Task: estimate the ML-DFT-r2SCAN result for Ta2MnB6 in P-1.
Answer: modulus of rigidity (G) 204 GPa

Task: estimate the ML-HSE06+SOC result for In0.75Al0.25As/Al0.0625Ga0.9375As0.6875Sb0.3125 on InP(001) (remark: this method failed a lab check).
Answer: barrier height for holes going from In₀.₇₅Al₀.₂₅As to Al₀.₀₆₂₅Ga₀.₉₃₇₅As₀.₆₈₇₅Sb₀.₃₁₂₅ -0.4 eV

Q: What does ML-DFT-r2SCAN give for a-YLaTaON (16.1 at.% Y, 14.9 at.% La, 9.2 at.% Ta, 40.7 at.% O and 19.2 at.% N) (remark: a learned potential made the glass)?
A: The estimated gap with tail states is 2.9 eV.

Q: What does ML-DFT-HSE06 give for Ca₃Al₂(SeO₃)₆ in R3̄c?
A: The ion-clamped dielectric constant is 3.1.

Task: estimate the ML-DFT-r2SCAN result for Ba₇Sb₁₀AuI₂O₁₄ in I4/mmm.
Answer: Drude plasma energy ħΩ_p 2.4 eV

Task: estimate the ML-r²SCAN+rVV10 result for a SrIn₂Se₄(0001) slab in R3̄m (from the bulk band edges).
Answer: E_vac − E_VBM 5.2 eV

Task: estimate the ML-DFT-r2SCAN result for the Ga₃Mg/a-Al₂O₃ interface (remark: a learned potential made the glass).
Answer: ideal work of separation with unrelaxed surfaces 1.4 J/m²

Q: What does ML-r²SCAN+rVV10 give for a neutral S vacancy defect in NaAcTeS in R3m (S-rich growth conditions)?
A: The E_f is 5.3 eV.

Q: What does ML-HSE06+SOC give for the interface of InGaP (In fraction 0.125) with Zn₀.₃₁₂₅Mg₀.₆₈₇₅S₀.₈₇₅Te₀.₁₂₅, (001) orientation, at the in-plane lattice constant of InP (remark: this method failed a lab check)?
A: The barrier height for electrons going from In₀.₁₂₅Ga₀.₈₇₅P to Zn₀.₃₁₂₅Mg₀.₆₈₇₅S₀.₈₇₅Te₀.₁₂₅ is 0.5 eV.

Q: What does ML-DFT-HSE06 give for La₃Y₂Al₃O₁₂ in Ia3̄d?
A: The estimated VBM–CBM gap is 5.4 eV.

Q: What does ML-r²SCAN+rVV10 give for a BiGaO₂(202̄1) slab in P6₃/mmc?
A: The surface energy is 1.0 J/m².

Task: estimate the ML-DFT-HSE06 result for SrPb2S3 in Immm.
Answer: estimated VBM–CBM gap 2.0 eV